Estimates, from a fitted model

Columns: ML-estimated band gap [electronvolts]; ML-estimated modulus of compression [gigapascals]; ML-estimated Debye temperature [K]
TlPNiSe4 | 1.25, 26.9, 158
tin manganese oxide Sn0.8Mn0.2O2 | 2.96, 210, 548
Cs6Co2Hg3S2Cl12 | 2.66, 18.0, 135
Gd5AgMo2Se2S10 | 1.46, 74, 266
strontium hafnium zirconium oxide Sr3HfZr2O9 | 5.34, 154, 511
Rb2In2P2S9 | 3.00, 20.4, 205
MnP2S6 | 2.62, 24.7, 233
magnesium zinc sulfide Mg0.02Zn0.98S | 3.66, 76, 341